Estimates for ideal, clean interfaces

[surrogate r²SCAN+rVV10] RbHoO2 (0001) deposited on potassium hexachloroplatinate (111): W_sep = 0.5 J/m^2